## orthorhombic AlGaN₂ (100) [wurtzite (11-20)] on tetragonal SrCu₂O₂ (100)
ML-r²SCAN+rVV10 with HSE06 band edges results
valence offset (film less substrate): -0.1 eV

## R3c Ag3AsSe3(11-20) on Fm-3m CaO(100)
ML-r²SCAN+rVV10 with HSE06 band edges results
valence offset (film less substrate): 1.8 eV

## chalcopyrite CuAlTe₂ (103) on orthorhombic PdSe₂ (001)
ML-r²SCAN+rVV10 with HSE06 band edges results
valence offset (film less substrate): -0.1 eV

## cubic AlAs (110) on orthorhombic K₂S₃ (110)
ML-r²SCAN+rVV10 with HSE06 band edges results
valence offset (film less substrate): 0.1 eV

## cubic LiBr (110) on zircon-type ZrSiO₄ (110)
ML-r²SCAN+rVV10 with HSE06 band edges results
valence offset (film less substrate): 1.8 eV

## fluorite CaF₂ (111) on hexagonal CdSe (112̄0)
ML-r²SCAN+rVV10 with HSE06 band edges results
valence offset (film less substrate): -4.0 eV

## R-3m TlBiS2(10-14) on Fm-3m Xe(111)
ML-r²SCAN+rVV10 with HSE06 band edges results
valence offset (film less substrate): 3.6 eV

## trigonal La₂O₂Se (0001) on cubic LaP (100)
ML-r²SCAN+rVV10 with HSE06 band edges results
valence offset (film less substrate): -1.5 eV

## hexagonal K₃As (0001) on GaSe (0001) (P6₃/mmc)
ML-r²SCAN+rVV10 with HSE06 band edges results
valence offset (film less substrate): 1.4 eV

## cubic LaAlO₃ (100) on trigonal Ge₂Sb₂Te₅ (0001)
ML-r²SCAN+rVV10 with HSE06 band edges results
valence offset (film less substrate): -1.9 eV

## rosiaite-type PbSb₂O₆ (101̄1) on orthorhombic Zn₂SnO₄ (100) [spinel (110)]
ML-r²SCAN+rVV10 with HSE06 band edges results
valence offset (film less substrate): 0.1 eV

## C2/c Bi2Se3O10(100) on I-43d Bi4Ge3O12(100)
ML-r²SCAN+rVV10 with HSE06 band edges results
valence offset (film less substrate): -0.7 eV

## F-43m ZnS(100) on P63/mmc WSe2(0001)
ML-r²SCAN+rVV10 with HSE06 band edges results
valence offset (film less substrate): -0.4 eV

## Pnma YF3(111) on F-43m CdSe(110)
ML-r²SCAN+rVV10 with HSE06 band edges results
valence offset (film less substrate): -4.7 eV

## InSe (0001) (P6̄m2) on trigonal PtS₂ (0001)
ML-r²SCAN+rVV10 with HSE06 band edges results
valence offset (film less substrate): 0.2 eV

## orthorhombic Rb₂PtS₂ (011) on cubic ZrO₂ (110)
ML-r²SCAN+rVV10 with HSE06 band edges results
valence offset (film less substrate): 1.9 eV